Machine-learning estimates, not calculations

{"compound": "tetragonal V8N(100) on top of β-ThCl4(001)", "method": "ML-r2SCAN+rVV10", "remark": "this method failed a lab check: work of separation", "work of separation [J/m²]": 1.3}
{"compound": "P6/mmm MgB2(0001) on P2/c GdTaO4(001)", "method": "ML-r2SCAN+rVV10", "remark": "this method failed a lab check: work of separation", "work of separation [J/m²]": 1.4}